Approximate values from a learned model for materials that may not exist

ML-r²SCAN gives a CaCu4Ga6(0001) slab in P-6m2 a vacuum work function of 3.88 eV.